Machine-learning estimates, not calculations

formula; system; functional; migration barrier [eV]
3C-SiC; vacancy-mediated As diffusion on the C sublattice, q=-1; estimated DFT-r2SCAN; 4.68